Calculated results with some random noise added

2H-WSe<sub>2</sub>, P-Ta pair (P<sub>Se</sub>–Ta<sub>W</sub>); approximate HSE; transition level ε(-/2-) measured from the VBM 0.69 eV
rutile TiO2 (P42/mnm), Al on Ti's site next to a vacancy of O; approximate HSE (remark: sensitive to the host's soft mode); transition level ε(2+/+) measured from the VBM 0.24 eV
alpha-Al2O3 (R-3c), C on Al's site next to Si on Al's site; approximate HSE (remark: C_Al–Si_Al(-2) has rearranged away from the named sites; the host may rearrange around C_Al–Si_Al(-2)); transition level ε(-/2-) measured from the VBM 5.72 eV
ordered Hf<sub>0.5</sub>Zr<sub>0.5</sub>O<sub>2</sub> (#7), Al-La pair (Al<sub>Zr</sub>–La<sub>Hf</sub>), an ordered alloy; approximate HSE (remark: the host may rearrange around Al_Zr–La_Hf(+2); the host may rearrange around Al_Zr–La_Hf(+1)); transition level ε(2+/+) measured from the VBM -0.1 eV
β-Ga<sub>2</sub>O<sub>3</sub> (#12), Ti-vacancy pair (Ti<sub>Ga</sub>–Vac<sub>Ga</sub>); approximate HSE; transition level ε(+/0) measured from the VBM 0.6 eV
ZnO, Sn-vacancy pair (Sn<sub>Zn</sub>–Vac<sub>Zn</sub>); approximate HSE; transition level ε(2+/+) measured from the VBM 0.09 eV
ferroelectric orthorhombic HfO<sub>2</sub>, Zr-vacancy pair (Zr<sub>Hf</sub>–Vac<sub>O</sub>); approximate HSE; transition level ε(-/2-) measured from the VBM 5.31 eV
wurtzite AlN (P63mc), Zn on Al's site next to interstitial H; approximate HSE; transition level ε(+/0) measured from the VBM 0.06 eV
GaN, S-N pair (S<sub>N</sub>–N<sub>i</sub>); approximate HSE (remark: S_N–N_i(+4) has rearranged away from the named sites; S_N–N_i(+4) may not be converged; the host may rearrange around S_N–N_i(+2)); transition level ε(4+/2+) measured from the VBM -0.24 eV
HfSiO<sub>4</sub> (#141), N-Y pair (N<sub>O</sub>–Y<sub>Hf</sub>); approximate HSE; transition level ε(0/-) measured from the VBM 1.79 eV
α-quartz SiO<sub>2</sub>, Ge-N pair (Ge<sub>Si</sub>–N<sub>O</sub>); approximate HSE; transition level ε(0/-) measured from the VBM 3.87 eV
c-BAs, C-H pair (C<sub>As</sub>–H<sub>i</sub>); approximate HSE; transition level ε(0/-) measured from the VBM 0.87 eV